Neural-network predictions:

tetragonal K3GeH7 (P4/mbm) by ML-r2SCAN -> effective mass of holes 1.5 m₀
Ca5O4(OH)2 (P-3m1) by ML-r2SCAN+rVV10 and HSE06 -> electronic part of the relative permittivity (εel) 3.1
triclinic calcium vanadium iridium oxide Ca2VIrO6 (P-1) by ML-r2SCAN -> predicted VBM–CBM gap 0.2 eV
tetragonal Sr4GeP4 (P42/nmc), temperature: 300 K by ML-r2SCAN -> lattice thermal conductivity κl in the absence of isotopic disorder 3 W m-1 K-1
orthorhombic rubidium silver vanadium selenide Rb2AgVSe4 (Fddd) by ML-r2SCAN -> ε_elec from r2SCAN 4.9
trigonal Sr4V2Ru6RhO20 (P-3m1) by ML-HSE06 -> predicted VBM–CBM gap 0.3 eV
rhombohedral CGeSe (R-3m), (0001) surface plane by ML-r2SCAN+rVV10 -> specific surface energy 0.1 J/m²
orthorhombic Ca5Zn3Te2P3Pt2 (Cmcm), (110) surface plane by ML-r2SCAN -> workfunction 3.5 eV
Al2O3-HfO2-SrO glass (47.1 mol% HfO2 and 5.9 mol% SrO, balance Al2O3) by ML-r2SCAN+rVV10 (remark: a learned potential made the glass) -> Young's modulus 147 GPa
cubic nickel oxide Ni5O8 (Pm-3m) by ML-r2SCAN+U and HSE06 -> electronic part of the relative permittivity (εel) 7.3
amorphous Hf64Ga24Al12 oxide by ML-r2SCAN+rVV10 (remark: a learned potential made the glass) -> Young's modulus 143 GPa
monoclinic zirconium cadmium indium nitride Zr6Cd3In3N2 (C2/m), neutral nitrogen vacancy (VN), under nitrogen-rich conditions by ML-r2SCAN -> defect formation enthalpy ΔHf 4.3 eV
CdF(OH) (2L) by ML-r2SCAN+rVV10 (remark: this method failed a lab check) -> interlayer separation energy 0.55 J/m²
YNi3 on ZnSe(001) by ML-r2SCAN with HSE06 band edges (remark: this method failed a lab check) -> barrier height ΦBn 0.5 eV
Fd-3m Ge(100) on I4/mmm Gd2DyO2(103) by ML-r2SCAN+rVV10 (remark: this method failed a lab check) -> work of interfacial separation 2.0 J/m²
Au host with B solute at T = 900 K by ML-r2SCAN -> segregation free energy at grain boundaries (ΔF_seg) -0.2 eV